A fitted model's guesses for known or invented materials.

Calculations on a trigonal SnSe₂(0001)/cuprite Cu₂O(110) junction with ML-r²SCAN+rVV10 (remark: this method failed a lab check) yield an ideal work of separation of 0.90 J/m^2.

Calculations on AuCd₂BS₄ (space group I-4, no. 82) with ML-HSEsol yield a predicted energy gap of 1.78 eV.

With ML-DFT-r2SCAN, we obtain for Ti₂RuRh₉ (space group I4/m, no. 87) a heat of formation of -0.41 eV atom⁻¹.

Calculations on La₄COS₂ (space group P2/m, no. 10) with ML-DFT-r2SCAN yield a bare plasma frequency ωpl of 3.57 eV.

Calculations on Y₃Nb deposited on Al₂O₃ with ML-DFT-r2SCAN (remark: a learned potential made the glass; this method failed a lab check) yield an EWF of 3.40 eV.

Calculations on amorphous Si52B43K5 oxide with ML-r²SCAN+rVV10 (remark: a learned potential made the glass) yield a modulus of elasticity of 39.3 GPa.

Calculations on C15H10MnSe7 (space group C2/c) with ML-r²SCAN+rVV10 yield a valence-band hole effective mass of 7.7 m_e.

With ML-r²SCAN+rVV10, we obtain for the (100) surface of Tl4SiTeS3 (space group Pnma) an E_vac − E_VBM of 4.73 eV.

With ML-r²SCAN0, we obtain for PdSn₃O₈ (space group Cmmm, no. 65) (remark: without LO-TO splitting) a highest-frequency Γ mode without LO–TO splitting of 782 1/cm.

With ML-r²SCAN+rVV10, we obtain for non-crystalline Si–Mg–O–N (24.1 at.% Si, 17.5 at.% Mg, 43.8 at.% O and 14.6 at.% N) (remark: a learned potential made the glass) a mass per unit volume of 2.82 g/cm³.

Calculations on the (13-3) surface of ZrVSn (space group Cm) with ML-DFT-r2SCAN yield a workfunction of 4.06 eV.

With ML-r²SCAN+rVV10 with HSE06 band edges, we obtain for C2/m TaAs2(10-1) on P4/nmm LaCuOS(102) (remark: this method failed a lab check) an n-type Schottky barrier of 2.10 eV.

Calculations on BaPdO₂ (space group Cmcm, no. 63) with ML-DFT-HSE06 yield a static relative permittivity of 12.5.

With ML-r²SCAN+rVV10 with HSE06 band edges, we obtain for trigonal Te(10-10) grown on cubic BeSe(110) a valence band step from BeSe to Te of 1.63 eV.

Calculations on LuLaV₂O₆ (space group R3, no. 146) with ML-r²SCAN+U yield a compression modulus of 177 GPa.

Calculations on the AlGaSb (Al content 50%)/InSb interface, strained to InAs (110) with ML-HSE06 + SOC (remark: this method failed a lab check) yield a valence band step from InSb to Al₀.₅Ga₀.₅Sb of -0.56 eV.